# ML estimates for materials that may not exist

ML-r2SCAN meta-GGA predicts that Pd₆ZnZr (Cmmm, #65) has a bulk modulus B of 173 GPa.